formula	space group	system	theory	remark	result
LaMgSiPS6	R3	-	ML-r2SCAN	-	effective hole mass 2.70 m_0
Ga(010) on Y2O3(110) (bixbyite structure)	-	-	ML-r2SCAN+rVV10	this method failed a lab check	work of separation W_sep 1.07 J/m^2
KCeCuTe4	P4/mmm	-	ML-HSE06	-	predicted Eg 0.00 eV
Y4PtSe3	Cmmm	-	ML-r2SCAN+rVV10	-	shear modulus 40.5 GPa
amorphous HfTiO4 on top of 1L MoTe2	-	-	ML-r2SCAN with hybrid band edges	a learned potential made the glass; this method failed a lab check	electron barrier height 0.57 eV
gamma'-Bi2MoO6	-	Bi_i diffusion, ion charge: 3, path: the easiest	ML-r2SCAN on a learned potential's paths	-	diffusion barrier 0.73 eV
CaTe	Cmcm	-	ML-r2SCAN	-	r2SCAN electronic dielectric constant 6.23
CaCd2Sb2	P-3m1	(10-18) surface	an ML model of the study of adsorption in HSE06 (starting from r2SCAN's structures)	-	adsorption energy E_ads of CO calculated with the HSE06 hybrid functional -0.24 eV
melt-quenched amorphous La2O3-Al2O3-SiO2 (32.8 mol% Al2O3 and 31.9 mol% SiO2, balance La2O3)	-	-	an ML model of a learned potential	-	density 4.45 g/cm^3
Mg2ZnP2	Amm2	-	ML-r2SCAN	-	high-frequency relative permittivity 8.9
a-SiO2/a-HfO2 heterostructure with a ternary oxide interlayer of 75 cation% W and 25 cation% Ag	-	-	ML-r2SCAN	a learned potential made the glass; this method failed a lab check; the HfO2 is largely crystalline	threshold voltage shift -0.519 V
Er2Pt2O7	Amm2	-	ML-r2SCAN	-	electron effective mass 1.26 m_0
Ni2B contact to β-Ga2O3(-201)	-	-	ML-r2SCAN	-	specific interface energy γi 1.59 J/m^2
BaPt2O5	P213	-	ML-HSE06	-	high-frequency relative permittivity 5.80
KCa3(PO4)(P2O7)	P21/c	(100) slab	ML-r2SCAN+U	-	ionisation energy 6.34 eV
Cs4La3Sn3Ge2Pb5	P43212	-	ML-r2SCAN	-	effective hole mass 0.93 m_0